Rough figures, taken from calculations and perturbed at random

Within approximate HSE06, a Cu atom at an interstitial site beside S at an O site in baddeleyite-type HfO2 (remark: a level of S_O–Cu_i may be missing) is found to have an energy gain upon S_O(0) + Cu_i(+1) → S_O–Cu_i(+1) of 1.15 eV.